Surrogate-model predictions

film of monoclinic ZrTe3(10-1) on trigonal IrGe4(0001) by surrogate r²SCAN+rVV10 => work of separation 1.07 J m⁻²
I4/mmm Gd2BiO2(101) on R-3m GeSb2Te4(0001) by surrogate r²SCAN+rVV10 (remark: this method failed a lab check: work of separation) => work of separation 0.56 J m⁻²
Be(0001)–orthorhombic perovskite-structured LaGaO3(120) interface by surrogate r²SCAN+rVV10 (remark: this method failed a lab check: a work of adhesion's change between two substrates) => work of separation 1.55 J m⁻²
P63mc BeO(10-10) on P63/mmc LaSeF(10-12) by surrogate r²SCAN+rVV10 => work of separation 1.14 J m⁻²